formula & functional & remark & result \\
\hline
In0.4375Al0.25Ga0.3125P/MgS0.875Te0.125 on GaAs(001) & ML-HSE06 with spin–orbit coupling & this method failed a lab check & conduction band offset of MgS$_{0.875}$Te$_{0.125}$ with respect to In$_{0.4375}$Al$_{0.25}$Ga$_{0.3125}$P 0.2 eV \\
junction between AlGaP (Al fraction 0.125) and Al$_{0.1875}$Ga$_{0.8125}$As$_{0.8125}$P$_{0.1875}$, pseudomorphic on GaAs(110) & ML-HSE06 with spin–orbit coupling & this method failed a lab check & conduction band offset of Al$_{0.1875}$Ga$_{0.8125}$As$_{0.8125}$P$_{0.1875}$ with respect to Al$_{0.125}$Ga$_{0.875}$P 0.1 eV \\
AlAs/In0.125Ga0.875As on InP(001) & ML-HSE06 with spin–orbit coupling & this method failed a lab check & conduction band offset of In$_{0.125}$Ga$_{0.875}$As with respect to AlAs -0.5 eV \\
junction between InGaSb (In fraction 0.25) and InAs, pseudomorphic on GaSb(110) & ML-HSE06 with spin–orbit coupling & this method failed a lab check & conduction band offset of InAs with respect to In$_{0.25}$Ga$_{0.75}$Sb -0.9 eV \\
Cd0.25Zn0.75O/GaN on GaN(10−10) & ML-HSE06 with spin–orbit coupling & this method failed a lab check & conduction band offset of GaN with respect to Cd$_{0.25}$Zn$_{0.75}$O 0.8 eV \\
junction between In$_{0.4375}$Ga$_{0.5625}$As$_{0.25}$Sb$_{0.75}$ and GaAsSb (Sb fraction 0.6875), pseudomorphic on Al$_{0.75}$Ga$_{0.25}$Sb(001) & ML-HSE06 with spin–orbit coupling & this method failed a lab check & conduction band offset of GaAs$_{0.3125}$Sb$_{0.6875}$ with respect to In$_{0.4375}$Ga$_{0.5625}$As$_{0.25}$Sb$_{0.75}$ 0.0 eV \\
junction between Al$_{0.125}$Ga$_{0.875}$As$_{0.875}$P$_{0.125}$ and In$_{0.4375}$Al$_{0.4375}$Ga$_{0.125}$P, pseudomorphic on In$_{0.625}$Al$_{0.375}$As(001) & ML-HSE06 with spin–orbit coupling & this method failed a lab check & conduction band offset of In$_{0.4375}$Al$_{0.4375}$Ga$_{0.125}$P with respect to Al$_{0.125}$Ga$_{0.875}$As$_{0.875}$P$_{0.125}$ 0.3 eV \\
junction between ZnTe and In$_{0.9375}$Al$_{0.0625}$As$_{0.25}$P$_{0.75}$, pseudomorphic on GaSb(001) & ML-HSE06 with spin–orbit coupling & this method failed a lab check & conduction band offset of In$_{0.9375}$Al$_{0.0625}$As$_{0.25}$P$_{0.75}$ with respect to ZnTe -1.2 eV \\
junction between InP and MgSe, pseudomorphic on GaAs(001) & ML-HSE06 with spin–orbit coupling & this method failed a lab check & conduction band offset of MgSe with respect to InP 0.6 eV \\
GaAs0.3125Sb0.6875/In0.5Ga0.5As on GaAs(001) & ML-HSE06 with spin–orbit coupling & this method failed a lab check & conduction band offset of In$_{0.5}$Ga$_{0.5}$As with respect to GaAs$_{0.3125}$Sb$_{0.6875}$ -0.5 eV \\
junction between InAs and In$_{0.75}$Ga$_{0.25}$As$_{0.8125}$P$_{0.1875}$, pseudomorphic on Al$_{0.0625}$Ga$_{0.9375}$Sb(001) & ML-HSE06 with spin–orbit coupling & this method failed a lab check & conduction band offset of In$_{0.75}$Ga$_{0.25}$As$_{0.8125}$P$_{0.1875}$ with respect to InAs 0.1 eV \\
junction between Zn$_{0.75}$Cd$_{0.25}$S$_{0.5}$Te$_{0.5}$ and GaAs, pseudomorphic on InP(001) & ML-HSE06 with spin–orbit coupling & this method failed a lab check & conduction band offset of GaAs with respect to Zn$_{0.75}$Cd$_{0.25}$S$_{0.5}$Te$_{0.5}$ -0.5 eV \\